# Values estimated by a neural network for materials that may not exist (not first-principles results)

compound  symmetry  theory  spin splitting of the conduction band [meV]
CsCu$_2$I$_2$Cl  Cmcm  ML-r²SCAN + spin-orbit coupling  0
C$_{12}$H$_{19}$Cl$_3$O$_3$Si$_2$  P$\bar{1}$  ML-r²SCAN + spin-orbit coupling  0
Hf6H16CuN2O11  C2/c  ML-r²SCAN + spin-orbit coupling  0
ordered Mg$_{0.5}$Zn$_{0.5}$Te  Amm2  ML-r²SCAN + spin-orbit coupling  0